Task: estimate the ML-r2SCAN result for the a-SiO<sub>2</sub>/a-HfO<sub>2</sub> interface with Sc–Na oxide interlayer (cation ratio 75:25) (remark: a learned potential made the glass; this method failed a lab check; the HfO2 is largely crystalline).
Answer: threshold-voltage change (ΔV<sub>TH</sub>) -0.62 V

Task: estimate the ML-HSE06+D3 result for AlS [R3m].
Answer: ΔE<sub>f</sub> -1.0 eV atom⁻¹

Q: What does ML-r²SCAN+rVV10 give for SrLaBi2S6 [P21/c]?
A: The effective mass of holes is 1.1 m₀.

Task: estimate the ML-r²SCAN+U result for CoO(CO2)F [P-1] (remark: without LO-TO splitting).
Answer: highest Γ-point phonon frequency 1541 cm^-1

Task: estimate the ML-r2SCAN result for the (11-2) surface plane of Lu<sub>2</sub>Te<sub>4</sub>O<sub>11</sub> [C2/c].
Answer: E<sub>vac</sub> − E<sub>VBM</sub> 6.2 eV

Q: What does ML-r2SCAN give for Fe<sub>7</sub>La<sub>2</sub>P<sub>6</sub> [P-42<sub>1</sub>m]?
A: The bulk elastic modulus is 99 GPa.

Q: What does ML-r²SCAN+U give for Se<sub>2</sub>O<sub>4</sub>Nd [Pnma] (remark: without LO-TO splitting)?
A: The highest Γ-point phonon frequency is 854 cm^-1.

Task: estimate the ML-r²SCAN+rVV10 result for In<sub>2</sub>NaCsFr<sub>2</sub>Sb<sub>4</sub> [P2<sub>1</sub>/c].
Answer: κ<sub>L</sub> (avg., isotopically pure, 300 K, r2SCAN-BTE) 0.32 W m-1 K-1

Q: What does ML-r2SCAN give for Fe<sub>3</sub>Co<sub>3</sub>Si<sub>4</sub> [Im-3m]?
A: The bulk resistivity at room temperature is 29 μΩ-cm.

Task: estimate the ML-r2SCAN result for Nb3O2Te4 [I41/amd].
Answer: ΔE<sub>f</sub> -1.2 eV atom⁻¹

Q: What does ML-r2SCAN give for amorphous B75Pd25 (remark: a learned potential made the glass; the modulus is about 15% above a fully relaxed glass's)?
A: The modulus of elasticity is 162 GPa.

Task: estimate the ML-HSE06 result for CuAmOS [P4/nmm].
Answer: estimated energy gap 1.1 eV

Task: estimate the ML-r2SCAN result for MgOIrSb [F-43m].
Answer: shear modulus 32 GPa

Task: estimate the ML-r2SCAN result for Ti<sub>2</sub>H<sub>12</sub>Pb<sub>2</sub>C<sub>9</sub>O<sub>12</sub> [P-1].
Answer: estimated energy gap 3.0 eV

Task: estimate the ML-r2SCAN result for Ti<sub>3</sub>Hf<sub>3</sub>S<sub>8</sub>O<sub>4</sub> [I-4m2] (temperature: 300).
Answer: κ<sub>L</sub> (avg., isotopically pure, 300 K, r2SCAN-BTE) 5 W m-1 K-1

Task: estimate the ML model of a dielectric-dependent hybrid + spin-orbit coupling result for BaTi0.75Ge0.25O3/KTa0.5Sb0.5O3 on Sr0.5Pb0.5Sn0.75Ti0.25O3(001) (remark: this method failed a lab check).
Answer: valence band offset E<sub>v</sub>(first layer) − E<sub>v</sub>(second layer) 0.5 eV